Estimates, from a fitted model

# ML-estimated forbidden gap [eV]; ML-estimated compression modulus [GPa]; ML-estimated highest phonon frequency [cm⁻¹]; ML-estimated high-frequency dielectric constant; ML-estimated enthalpy of formation ΔH_f [eV/atom]
BaGdCu₀.₉₄Tl₀.₀₆Se₃ 1.94 49.2 200 6.8 -1.78
Al₀.₆In₀.₄N 3.23 173 770 4.9 -0.98
Dy₂Hg₁₀Se₂O₁₁ 1.73 74 620 6.4 -1.16
Tb₅P₂S₉Cl₃ 2.68 54 490 5.6 -1.79
K₂GeSeO₆ 4.41 53 850 2.8 -1.65
Br₀.₉₈As₀.₀₂F₅ (Cmc2₁) 4.02 10.3 710 2.5 -0.95
BaAg₁.₉₄Cu₀.₀₆SiS₄ 2.46 50 530 5.5 -1.06
Mg₃Sb₁.₉P₀.₁ 0.81 39.7 270 11 -0.50
Mg₀.₄Mn₀.₆SiN₂ 3.69 186 960 4.6 -1.19
Gd₃Al₄.₉₈Fe₀.₀₂O₁₂ 5.69 181 870 3.4 -3.63
CsLi₀.₀₈W₁.₉₂O₆ 3.25 85 1000 4.3 -2.28
Mn₀.₉₂Mg₀.₀₈GeN₂ 2.70 164 800 5.5 -0.43
K₂Mg(SeO₃)₂ 5.36 44.1 830 2.9 -1.80
LiIn(GeSe₃)₂ 2.25 29.4 390 6.4 -0.60
CsLa₅SnCO₁₂ 4.66 103 1100 3.7 -3.13
La2InSbO7 4.13 164 730 4.1 -2.82
CdSe0.94Te0.06 (P63mc) 1.67 52 200 6.2 -0.72
Ga0.95Fe0.05N 2.83 197 690 5.2 -0.70
Cd₀.₂Ga₀.₇₆Sb₀.₈Te₀.₂₄ 0.75 54 230 13 -0.25
Li₀.₄₆Na₁.₅₄O 4.08 56 400 2.6 -1.57
Cr₂Cu₁₂TeN₄O₂₇ 1.97 65 1300 4.5 -0.88
B₀.₀₂Bi₈.₉₈S₆O₇.₅ 1.29 70 520 11 -0.90
Sn₀.₉₂Pb₀.₀₈TeO 0.89 35.9 550 9 -0.94
Ca4SmSi3Bi3O16 3.76 89 960 3.8 -2.79
Cs₂KBiBr₆ 2.68 14.1 180 3.5 -1.53
Rb₃MoO₄F 4.60 27.1 940 2.6 -2.33
Cs₂SnBr₀.₈₂Cl₅.₁₈ 4.14 10.7 310 2.8 -1.76
NaDy₀.₉₇Y₀.₀₃S₂ 3.76 48.6 270 4.7 -2.10
Na₃EuTi₃H₂O₁₀ 3.20 90 1400 3.7 -2.74
Ba₃Se₃IO₈ 4.02 42.4 790 3.5 -2.04
K₂HgGeS₄ 2.92 24.0 400 4.7 -0.89
InSe₃ 1.42 22.4 260 8.0 -0.41